Values estimated by a neural network for materials that may not exist

compound, space group, functional, electron work function [eV]
Ca4RhPt3(112) surface, C2/m, ML-r²SCAN, 3.13